Surrogate-model predictions

At the ML-estimated HSE06 level, Cr migration by the interstitial mechanism in SiC (F-43m) (3C, charge 0) shows a kinetic barrier to long-range diffusion of 3.28 eV.
At the estimated HSE06 level, diffusion of interstitial vanadium in zirconium oxide (#137) (tetragonal, q=+1) shows a migration barrier of 2.19 eV.